| Compound | Space group | Functional | Result |
|---|---|---|---|
| Tb2Cu(SO4)2(OH)4 | No. 14 | ML-r2SCAN | elastic constant (C12) 49 GPa |
| Ca2Zn4In3Ga | No. 115 | ML-r2SCAN | reflectance (650 nm) 58.0 % |